Surrogate-model predictions

| compound | method | remark | work of separation [J/m²] |
|---|---|---|---|
| YNiBi(110) covered by rubidium sulfide (110) | ML-predicted r2SCAN+rVV10 | - | 0.86 |
| sodium chloride (100) covered by SrNbO₃(101) | ML-predicted r2SCAN+rVV10 | this method failed a lab check: work of separation | 1.09 |
| Fd-3m LaMg2(111) on Fm-3m Co2MnSn(110) | ML-predicted r2SCAN+rVV10 | - | 2.49 |
| tantalum nitride (112̄0) [P6̄m2] covered by Pd₅B₂(201) | ML-predicted r2SCAN+rVV10 | - | 3.28 |
| niobium arsenide (001) covered by tantalum carbide (100) | ML-predicted r2SCAN+rVV10 | - | 3.2 |
| 4H silicon carbide (112̄0) covered by lead(100) | ML-predicted r2SCAN+rVV10 | this method failed a lab check: work of separation | 1.29 |
| Mg-ended magnesium diboride (0001) (aluminium diboride type)–rhodium(001) interface | ML-predicted r2SCAN+rVV10 | this method has passed no lab check, and failed one on pairs that react | 4.33 |
| barium hexafluorotitanate (011̄2) covered by bismuth iridate (100) | ML-predicted r2SCAN+rVV10 | this method failed a lab check: work of separation | 0.51 |
| CaNb₂O₄(100) covered by PrCd(100) | ML-predicted r2SCAN+rVV10 | this method failed a lab check: work of separation | 1.7 |
| AlInN₂(110) [wurtzite (10-10)] covered by niobium carbide (100) | ML-predicted r2SCAN+rVV10 | this method failed a lab check: work of separation | 1.59 |
| Pm-3m YMg(100) on Pm-3m BaZrO3(100) | ML-predicted r2SCAN+rVV10 | this method failed a lab check: work of separation | 1.78 |
| potassium tetrachloroplatinate (001) covered by Na₂HgO₂(001) | ML-predicted r2SCAN+rVV10 | - | 0.26 |